Machine-learning estimates, not calculations

Formula, Case, Functional, Remark, Result
α-Al2O3, tantalum on the aluminum site beside rhenium on the aluminum site, ML-estimated HSE06, shallow levels aren't counted, ε(-2/-3) referenced to the valence band edge 7.79 eV
monoclinic HfO2, tin at a hafnium site paired with a Co_i interstitial, surrogate HSE06, shallow levels aren't counted, (+3/+2) level measured from the valence band maximum 1.35 eV
4H-SiC, N interstitial directly beside one Cl atom in place of a host C atom, ML-estimated HSE06, shallow levels aren't counted, +1/0 level relative to the VBM 2.46 eV
wurtzite AlN, S_N-W_Al complex, surrogate HSE06, shallow levels aren't counted, thermodynamic -1/-2 level above the valence band 5.41 eV